Approximate values from a learned model for known or invented materials (not first-principles results).

[ML-DFT (r2SCAN)] AgCuAlF6(10-12) in P-31c, no. 163, from the bulk band edges: IP = 6.7 eV
[ML-DFT (r2SCAN)] BeNiWO5(20-1) in Cm, no. 8, from the bulk band edges: IP = 7.1 eV
[ML-hybrid DFT (HSE06)] RbNa2GaN2 in I4/mmm, (001) surface, from the bulk band edges: IP = 1.8 eV
[ML-hybrid DFT (HSE06)] MgVO2(102) in P2_1/c, no. 14, from the bulk band edges: IP = 2.6 eV
[ML-DFT (r2SCAN)] C4H8ClLiO2 in P2, (11-2) surface, from the bulk band edges: IP = 6.8 eV
[ML-hybrid DFT (HSE06)] RbFe2S3(010) in Cmcm, no. 63, from the bulk band edges: IP = 5.5 eV
[ML-hybrid DFT (HSE06)] Nd2CoFeO6(11-20) in R-3, no. 148, from the bulk band edges (remark: 4f levels left out): IP = 6.8 eV
[ML-hybrid DFT (HSE06)] CdMg3Te4(100) in P-43m, no. 215, from the bulk band edges: IP = 7.1 eV
[ML-r²SCAN+rVV10] Dy2TeS2(01-18) in R-3m, no. 166, from the bulk band edges (remark: 4f levels left out): IP = 5.5 eV
[ML-hybrid DFT (HSE06)] MoFe2P12(102) in Pbcn, no. 60, from the bulk band edges: IP = 5.5 eV
[ML-r²SCAN+U] Na5MoO5(001) in C2/m, no. 12, from the bulk band edges: IP = 2.3 eV
[ML-hybrid DFT (HSE06)] CdAl2GeAs4 in I-4, (103) surface, from the bulk band edges: IP = 5.4 eV
[ML-hybrid DFT (HSE06)] Mg3B2N4(110) in P2_1/m, no. 11, from the bulk band edges: IP = 5.4 eV
[ML-DFT (r2SCAN)] Ra2VO4Cl in Pbcm, (010) surface, from the bulk band edges: IP = 6.3 eV
[ML-hybrid DFT (HSE06)] Ca4AlNbO8(112) in P2_1/c, no. 14, from the bulk band edges: IP = 6.5 eV
[ML-r²SCAN+rVV10] YTlTeS(0001) in R-3m, no. 166, from the bulk band edges: IP = 3.9 eV
[ML-r²SCAN+U] Zn2MnO4(001) in I4_1/acd, no. 142, from the bulk band edges: IP = 6.1 eV
[ML-hybrid DFT (HSE06)] NdBe2BN3H(11-22) in P-62c, no. 190, from the bulk band edges (remark: 4f levels left out): IP = 5.0 eV
[ML-hybrid DFT (HSE06)] C6H5O3PSn in Cc, (010) surface, from the bulk band edges: IP = 6.6 eV
[ML-DFT (r2SCAN)] SrSiF6 in R-3, (10-10) surface, from the bulk band edges: IP = 10.0 eV
[ML-hybrid DFT (HSE06)] ScVO4(101) in I4_1/a, no. 88, from the bulk band edges: IP = 7.8 eV
[ML-r²SCAN+U] NiZrSnO6(010) in P-1, no. 2, from the bulk band edges: IP = 7.4 eV
[ML-DFT (r2SCAN)] SrGaS2Br(101) in Cmcm, no. 63, from the bulk band edges: IP = 6.4 eV
[ML-DFT (r2SCAN)] Li3In2(PO4)3(110) in C2/c, no. 15, from the bulk band edges: IP = 7.6 eV
[ML-hybrid DFT (HSE06)] Sr3Bi2Se2O10(100) in C2/m, no. 12, from the bulk band edges: IP = 5.6 eV
[ML-hybrid DFT (HSE06)] BaFe2(P2O7)2(001) in P-1, no. 2, from the bulk band edges: IP = 9.2 eV
[ML-r²SCAN+U] PbBiO2(IO3) in Aem2, no. 39, (100) face, from the bulk band edges: IP = 5.8 eV
[ML-r²SCAN+rVV10] Sn2Ti3O8(31-1) in C2/m, no. 12, from the bulk band edges: IP = 5.6 eV
[ML-r²SCAN+rVV10] C12H12Br2O2Cd(01-2) in P-1, no. 2, from the bulk band edges: IP = 6.1 eV
[ML-hybrid DFT (HSE06)] K4Er2Si2O9(001) in I4_1/amd, no. 141, from the bulk band edges (remark: 4f levels left out): IP = 4.5 eV
[ML-r²SCAN+U] CrNbO4(001) in C2/m, no. 12, from the bulk band edges: IP = 6.3 eV
[ML-r²SCAN+rVV10] YPaSe4(111) in C2/m, no. 12, from the bulk band edges: IP = 5.8 eV